Estimated by a model fitted to DFT

{"compound": "ferroelectric orthorhombic HfO₂", "system": "Li_Hf–Sc_Hf", "method": "estimated HSE06", "E_bind (energy cost of separating the pair) for Fermi energy at the conduction band edge [eV]": -0.39}
{"compound": "alpha-quartz SiO₂", "system": "Vac_Si–Feᵢ", "method": "ML-predicted HSE06", "E_bind (energy cost of separating the pair) for (Vac_Si-Feᵢ)⁰ from Vac_Si⁻¹ + Feᵢ⁺¹ [eV]": 5.6}